Machine-learning estimates, not calculations

{"formula": "hafnium oxide (HfO₂)", "sg": "Pca2₁", "case": "pair made of vanadium in an interstitial position and Fe in an interstitial position", "xc": "ML-HSE06", "binding energy (positive if they attract) (between neutral defects) [eV]": 0.49}
{"formula": "θ-Al2O3", "sg": "C2/m", "case": "Ga on Al's site next to Li on Al's site", "xc": "ML-predicted HSE06", "binding energy (positive if they attract) (Ga_Al(0) + Li_Al(+1) → Ga_Al–Li_Al(+1)) [eV]": -0.07}